Estimates, from a fitted model

For each compound: ML-estimated hardness [GPa]; ML-estimated volume per atom V₀ [Å³ per atom]; ML-estimated melting point [kelvin]; ML-estimated bulk modulus [GPa]
Ti0.574Sc0.246Ta0.1Al1.08 | 5.0 16.99 1725 106
Nb1.53Fe1.47 | 10 14.43 1812 213
TeIr2Si2 | 8 17.65 1699 137
Dy3B5O12 | 13 9.94 1793 188
Sr9In5Cl9O12 | 2.7 18.25 1532 71
MnAl2 (#191) | 5.7 14.26 1448 96
La1.88Ce0.12C2.566 | 6.4 18.50 1813 79
PrCrB4 | 23 10.58 2327 197
TaNbVPtW | 7.9 15.95 2151 257
EuLaCuO3 | 5.3 15.71 1768 96
Bi2.99Nd0.01Ga5O12 | 6.7 12.91 1474 101
TmSnPt | 4.8 20.9 1954 124
Y0.02Sm0.98Al1.05Ge0.96 | 4.0 21.4 1707 85
Al4Pd3 | 10 15.55 1536 142
Zr2ScGa | 4.4 21.2 1606 85
Ti4Al4Si | 7.8 15.88 1793 124